Estimated by a model fitted to DFT

## PaIr$_3$ (110) [Pm$\bar{3}$m] on CaIn$_2$P$_2$ (10$\bar{1}$0) [P6$_3$/mmc]
ML-r2SCAN+rVV10 results
remark: this method failed a lab check: work of separation
work per unit area to separate the interface into two free surfaces: 2.49 J m⁻²

## YB$_2$ (10$\bar{1}$1) [P6/mmm] on NdCd (111) [Pm$\bar{3}$m]
ML-r2SCAN+rVV10 results
work per unit area to separate the interface into two free surfaces: 2.18 J m⁻²

## P4/mbm Nb3B2(100) on Fm-3m HfN(100)
ML-r2SCAN+rVV10 results
work per unit area to separate the interface into two free surfaces: 3.73 J m⁻²

## Nb$_5$Si$_3$ (100) [I4/mcm] on NbAs (001) [I4$_1$md]
ML-r2SCAN+rVV10 results
work per unit area to separate the interface into two free surfaces: 4.54 J m⁻²

## Fd-3m ScNi2(110) on Fm-3m Cu(100)
ML-r2SCAN+rVV10 results
work per unit area to separate the interface into two free surfaces: 3.8 J m⁻²

## Ti$_2$O$_3$ (11$\bar{2}$0) [R$\bar{3}$c] on ZrSi$_2$ (010) [Cmcm]
ML-r2SCAN+rVV10 results
work per unit area to separate the interface into two free surfaces: 1.98 J m⁻²

## In (101) [I4/mmm] on GaAs (100) [F$\bar{4}$3m]
ML-r2SCAN+rVV10 results
remark: this method failed a lab check: work of separation
work per unit area to separate the interface into two free surfaces: 1.19 J m⁻²

## CaGa$_2$As$_2$ (10$\bar{1}$4) [R$\bar{3}$m] on Fe$_2$O$_3$ (01$\bar{1}$2) [R$\bar{3}$c]
ML-r2SCAN+rVV10 results
work per unit area to separate the interface into two free surfaces: 0.97 J m⁻²

## Fddd TiSi2(001) on P63/mmc InSe(0001)
ML-r2SCAN+rVV10 results
remark: this method failed a lab check: work of separation
work per unit area to separate the interface into two free surfaces: 0.55 J m⁻²

## Ta$_2$B (001) [I4/mcm] on SnF$_4$ (001) [I4/mmm]
ML-r2SCAN+rVV10 results
remark: this method failed a lab check: work of separation
work per unit area to separate the interface into two free surfaces: 3.25 J m⁻²

## NbIr (110) [P4/mmm] on NaCl (100) [Fm$\bar{3}$m]
ML-r2SCAN+rVV10 results
remark: this method failed a lab check: work of separation
work per unit area to separate the interface into two free surfaces: 0.99 J m⁻²

## CuAu$_3$ (111) [Pm$\bar{3}$m] on GaS (0001) [P6$_3$/mmc]
ML-r2SCAN+rVV10 results
remark: this method failed a lab check: work of separation
work per unit area to separate the interface into two free surfaces: 0.39 J m⁻²

## LaMg$_3$ (100) [Fm$\bar{3}$m] on Ta$_2$B (001) [I4/mcm]
ML-r2SCAN+rVV10 results
work per unit area to separate the interface into two free surfaces: 2.52 J m⁻²

## MoGe$_2$ (001) [Pnma] on GdVO$_4$ (100) [I4$_1$/amd]
ML-r2SCAN+rVV10 results
remark: this method failed a lab check: work of separation
work per unit area to separate the interface into two free surfaces: 1.35 J m⁻²

## In (001) [I4/mmm] on MnSe (100) [Fm$\bar{3}$m]
ML-r2SCAN+rVV10 results
remark: this method failed a lab check: work of separation
work per unit area to separate the interface into two free surfaces: 0.66 J m⁻²

## Pt$_2$Si (112) [I4/mmm] on SrZrO$_3$ (001) [Pnma]
ML-r2SCAN+rVV10 results
remark: this method failed a lab check: work of separation
work per unit area to separate the interface into two free surfaces: 1.39 J m⁻²